Machine-learning estimates, not calculations

ML-predicted HSE06 predicts that the O_C-Pd_Si pair in 4H-SiC has a binding energy (Fermi level at the conduction band's bottom) of 1.88 eV.

ML-estimated HSE06 gives the Ta_Al-Ti_Al pair in alpha-Al2O3 in R-3c a binding energy evaluated at mid-gap of 0.18 eV.